# Estimates from a network trained on simulations

compound  symmetry  case  functional  remark  result
Mg3Cu on amorphous ZrO2  -  -  ML-r2SCAN  a learned potential made the glass  ideal work of separation with unrelaxed surfaces 1.91 J/m2
tetragonal Sc5SiS4  I4/m  (310) surface  ML-r2SCAN  -  surface energy 0.70 J/m2